Estimates, from a fitted model

For each compound: ML-estimated formation enthalpy [eV/atom]; ML-estimated compression modulus [GPa]
BaCl2O6 is -0.89, 26.7
Cu3AuSe2 is -0.16, 75
Cs6Al3Ag4ICl18 is -1.78, 16.4
Zn3Sn2 is -0.02, 57
HfF2 is -3.06, 101
Cr3Sb is -0.05, 115
Ca7InCd16Pt8 is -0.56, 78
Ga5Co2 is -0.27, 123
KIBr2 is -1.09, 10.0
SmFe2Cl9 is -1.55, 18.4
Zr2Sb3 is -0.79, 92
Zn2HN is -0.12, 59
CuHC2SCl3 is -0.24, 13.1
NaLiCl2 is -2.12, 28.0
K2IrO3 is -1.37, 58
YbMoBrO4 is -2.54, 59
Rb2ReBr6 [Fm-3m] is -1.23, 14.7
Lu2Ge5O13 is -2.50, 163
Gd2CoN3 [Immm] is -1.20, 148
K2BrI3 is -1.18, 10.4
CoCu is 0.07, 155
GaH4NF4 is -1.75, 32.6
CaO2 [I4/mmm] is -2.25, 104
Ni3Bi14 is 0.00, 42.0